Estimated by a model fitted to DFT

rutile SnO2, complex of P substituting for O and Se replacing an O atom; ML-predicted HSE06; binding energy of the neutral pair 0.49 eV
4H-SiC, B on Si's site next to S on Si's site; estimated HSE06; binding energy with the Fermi level at the valence band's top 0.82 eV